Estimated by a model fitted to DFT

Within ML-r2SCAN+rVV10, Im-3m Li(110) on P6/mmm LaZn5(0001) is found to have a separation work of 2.1 J/m2.
P4/mmm FeNi(100) on Fm-3m PrH2(110) was studied in ML-r2SCAN+rVV10, where its separation work equals 2.42 J/m2.
Within ML-r2SCAN+rVV10, C2/m NbSb2(001) on Pm-3m LaAlO3(110) (remark: this method failed a lab check: work of separation) is found to have a separation work of 1.96 J/m2.
Mg₂SiO₄(101) on BeTe(110) was studied in ML-r2SCAN+rVV10, where its separation work equals 1.39 J/m2.
Y(0001)/ZrSiO₄(101) (zircon type) was studied in ML-r2SCAN+rVV10 (remark: this method failed a lab check: a work of adhesion's change between two substrates), where its ideal work of separation (W_sep) equals 2.2 J/m2.
Cu₃Au(111)/MgO(110) (rock salt type) was studied in ML-r2SCAN+rVV10 (remark: this method failed a lab check: a work of adhesion's change between two substrates), where its ideal work of separation (W_sep) equals 1.55 J/m2.
Lu₂WO₆(100) on ZnO(112̄0) was studied in ML-r2SCAN+rVV10, where its separation work equals 1.32 J/m2.
ThIr₅(101̄0) on V₅Si₃(110) was studied in ML-r2SCAN+rVV10, where its separation work equals 5.22 J/m2.
Within ML-r2SCAN+rVV10, Na(110) on Nb₃Se₄(112̄0) is found to have a separation work of 0.9 J/m2.
Cmcm ZrSi2(021) on Fm-3m TiC(100) was studied in ML-r2SCAN+rVV10, where its separation work equals 2.44 J/m2.
Within ML-r2SCAN+rVV10, ScSi(010) on PdGe(101) is found to have a separation work of 2.35 J/m2.
Within ML-r2SCAN+rVV10, TiAlN₂(001) [rock salt (100)] on KLaS₂(101̄4) (remark: this method failed a lab check: work of separation) is found to have a separation work of 0.84 J/m2.
Within ML-r2SCAN+rVV10, TiC(100) on hexagonal Co(0001) is found to have a separation work of 3.56 J/m2.
Ta₃AlC₂(0001) on ZrNi₃(101̄0) was studied in ML-r2SCAN+rVV10, where its separation work equals 5.25 J/m2.
R-3 MgTiO3(0001) on R-3 ZnGeO3(0001) was studied in ML-r2SCAN+rVV10, where its separation work equals 2.24 J/m2.
Within ML-r2SCAN+rVV10, Fm-3m GeTe(100) on P41212 TeO2(101) is found to have a separation work of 0.39 J/m2.
Cu₃Ge(001) on Ga₂Se₃(010) was studied in ML-r2SCAN+rVV10 (remark: this method failed a lab check: work of separation), where its separation work equals 0.93 J/m2.
PtIn₂(111) on Ir₃Si(110) was studied in ML-r2SCAN+rVV10, where its separation work equals 3 J/m2.
CoPt(001) on TiSe₂(0001) was studied in ML-r2SCAN+rVV10, where its separation work equals 1.67 J/m2.
Within ML-r2SCAN+rVV10, Fm-3m HoTe(100) on P63/mmc AuSn(10-11) is found to have a separation work of 1.45 J/m2.
Within ML-r2SCAN+rVV10, Pb(111)/NbC(110) (rock salt type) (remark: this method has passed no lab check, and failed one on pairs that react) is found to have an ideal work of separation (W_sep) of 1.96 J/m2.
Within ML-r2SCAN+rVV10, HfN(100) on PbSe(100) (remark: this method failed a lab check: work of separation) is found to have a separation work of 1.62 J/m2.
Within ML-r2SCAN+rVV10, PdHg(101) on Nd(0001) is found to have a separation work of 2.57 J/m2.
LaPd₃(100) on CuGaO₂(011̄2) was studied in ML-r2SCAN+rVV10 (remark: this method failed a lab check: work of separation), where its separation work equals 1.64 J/m2.
RuO₂(100) on PrBr₃(101̄0) was studied in ML-r2SCAN+rVV10 (remark: this method failed a lab check: work of separation), where its separation work equals 0.74 J/m2.
ScAlN₂(110) [wurtzite (10-10)] on TmOI(001) was studied in ML-r2SCAN+rVV10, where its separation work equals 0.39 J/m2.
Within ML-r2SCAN+rVV10, Ti₂AlC(0001) on FeRh(110) is found to have a separation work of 4.38 J/m2.
Within ML-r2SCAN+rVV10, Pnma Ru2Si(001) on Pnma CaSnO3(100) (remark: this method failed a lab check: work of separation) is found to have a separation work of 2.65 J/m2.
Within ML-r2SCAN+rVV10, Cu₂CdSiS₄(110) on Cu₂MgSiSe₄(110) is found to have a separation work of 0.88 J/m2.
Within ML-r2SCAN+rVV10, MnPt(110) on Be(0001) is found to have a separation work of 3.76 J/m2.
Within ML-r2SCAN+rVV10, GeSe(100) on tetragonal BaTiO₃(110) is found to have a separation work of 0.48 J/m2.
Within ML-r2SCAN+rVV10, Pt(001) on Ti-ended Ti2AlC(0001) (211 MAX structure) (remark: this method has passed no lab check, and failed one on pairs that react) is found to have an ideal work of separation (W_sep) of 6.88 J/m2.